According to ML-r2SCAN+rVV10 with HSE06 band edges, Rb on Na's site in Rb2NaYCl6 (space group Fm-3m) (in the growth that favours it most) (remark: further charges may be stable) has a ΔHf (EF = E_VBM + Eg/2) of 0.96 eV.
According to ML-r2SCAN with HSE06 band edges, Cd vacancy in LaCdAsO (space group P4/nmm) (in the growth that favours it most) (remark: further charges may be stable) has a ΔHf (EF = E_VBM + Eg/2) of 0.07 eV.